Estimates for ideal, clean interfaces

Crystal	Functional	Remark	W_sep [J/m^2]
film of LiPb (11-20) (R-3m) on TiSe2 (0001) (P-3m1)	ML-predicted r2SCAN+rVV10	-	0.81
film of TbAs (100) (Fm-3m) on ZnIn2Te4 (100) (I-4)	ML-predicted r2SCAN+rVV10	this method failed a lab check: work of separation	0.32
Bi(0001) on Si-ended Mo5Si3(110) (W5Si3 structure)	ML-predicted r2SCAN+rVV10	this method has passed no lab check, and failed one on pairs that react	0.8
I4/mcm CoSn2(100) on Pnma PdGe(111)	ML-predicted r2SCAN+rVV10	-	2.04